Estimated by a model fitted to DFT

Task: estimate the ML-estimated r2SCAN result for Fe migration by the interstitial mechanism in SnO (space group P4/nmm) (tetragonal, charge 0).
Answer: activation energy for migration 0.62 eV